Estimates, from a fitted model

Columns: ML-estimated melting temperature [K]; ML-estimated bulk modulus B [GPa]; ML-estimated heat of formation [eV/atom]; ML-estimated Debye characteristic temperature [K]
tetragonal Ca2PtO2F2 [I4/mmm], 1600, 110, -2.8, 390
Ru23Zr6, 2200, 242, -0.20, 370
Tl5La3, 1400, 52, -0.52, 150
SnZnEuS4, 1300, 40.7, -1.2, 240
NaPbF3, 880, 41.8, -2.6, 250
NiRbBH6, 720, 17.7, -0.22, 270
Pb2Zr3Cs8I12Cl12, 900, 12.9, -1.7, 120
LuN2, 2000, 181, -1.1, 410